Estimated by a model fitted to DFT

surrogate r2SCAN+rVV10 gives R-3m RbTbSe2(0001) on P63/mmc BN(0001) a work of separation W_sep of 0.2 J/m^2.